Surrogate-model predictions for materials that may not exist (not first-principles results)

ML-r²SCAN shifted to the HSE06 gap gives Ag₂Ni₃F₈ (#12) a Abbe number of 53.
ML-r²SCAN shifted to the HSE06 gap gives KBa3TaO6 (R-3c) a Abbe number of 35.
ML-r²SCAN+rVV10 shifted to the HSE06 gap predicts that AuAlSe₂ (#67) has a Abbe number of 11.
ML-r²SCAN shifted to the HSE06 gap predicts that K2Rb2MgZnP8O24 (P-1) has a Abbe number of 82.
ML-r²SCAN+rVV10 shifted to the HSE06 gap predicts that C₅H₈FTeO₂ (#19) has a Abbe number of 27.
ML-r²SCAN+rVV10 shifted to the HSE06 gap gives NdGa₃I₁₂ (#152) a Abbe number of 13.
ML-r²SCAN shifted to the HSE06 gap predicts that BBa2SbO6 (R3) has a Abbe number of 49.
ML-r²SCAN shifted to the HSE06 gap gives SrAsO₂I (#11) a Abbe number of 23.
ML-r²SCAN+rVV10 shifted to the HSE06 gap predicts that Sc2H14C13SO12 (P21) has a Abbe number of 23.
ML-r²SCAN+U shifted to the HSE06 gap predicts that Ce(OH)2Cl (P21/m) has a Abbe number of 62.
ML-r²SCAN shifted to the HSE06 gap predicts that Na₄P₂S₆ (#12) has a Abbe number of 21.
ML-r²SCAN shifted to the HSE06 gap gives Rb₃TlV₂O₈ (#164) a Abbe number of 23.
ML-r²SCAN+rVV10 shifted to the HSE06 gap gives Li₄Ag₂I₃Cl₃ (#13) a Abbe number of 26.
ML-r²SCAN shifted to the HSE06 gap predicts that NdAl₃(ScO₃)₄ (#155) has a Abbe number of 48.
ML-r²SCAN shifted to the HSE06 gap predicts that TaNb3P4O20 (Pm) has a Abbe number of 27.
ML-r²SCAN+U+rVV10 shifted to the HSE06 gap gives KTiSnCl₆ (#5) a Abbe number of 14.
ML-r²SCAN shifted to the HSE06 gap predicts that Fr₃Rb₃Pb₄F₁₄ (#15) has a Abbe number of 31.
ML-r²SCAN+rVV10 shifted to the HSE06 gap gives C₈H₈OGa (#14) a Abbe number of 16.
ML-r²SCAN+rVV10 shifted to the HSE06 gap gives C₂H₅Na₂AsO₅S₂ (#14) a Abbe number of 31.
ML-r²SCAN shifted to the HSE06 gap + spin-orbit coupling gives KBi(SO₄)₂ (#148) a Abbe number of 30.
ML-r²SCAN+U shifted to the HSE06 gap gives Sr2Pb2AlF11 (P32) a Abbe number of 51.
ML-r²SCAN+rVV10 shifted to the HSE06 gap predicts that BaBrCl (#62) has a Abbe number of 40.
ML-r²SCAN shifted to the HSE06 gap predicts that GdTiSbO₆ (#149) has a Abbe number of 32.
ML-r²SCAN+rVV10 shifted to the HSE06 gap gives CsNaB₂Cl₈ (#164) a Abbe number of 55.